crystal & space group & theory & hole effective mass [m_0] \\
\hline
ScSi3N5 & P212121 & ML-r2SCAN & 3.7 \\
Mg5Ti2Sn3O15 & P-31c & ML-r2SCAN & 4.6 \\
KF₂ & #88 & ML-r²SCAN+rVV10 & 15.5 \\
SrDyTaO₅ & #15 & ML-r²SCAN+U & 2.57 \\
CuMn₅O₄(BO₃)₂ & #26 & ML-r²SCAN+U & 5.3 \\
Cs₂HgMnBr₆ & #29 & ML-r²SCAN+U+rVV10 & 1.33 \\
Rb2AgCoCl6 & C2/m & ML-r²SCAN+U & 1.10 \\
ZnBe₃Se₄ & #121 & ML-r²SCAN+rVV10 & 0.61 \\
NaAuCl₄ & #15 & ML-r²SCAN+rVV10 & 3.6 \\
Na₂RuWO₆ & #146 & ML-r2SCAN & 3.3 \\
Si3S5 & P-1 & ML-r2SCAN & 2.70 \\
Sc₃Ti₃Mn₃Cu₄O₂₀ & #12 & ML-r²SCAN+U & 4.7 \\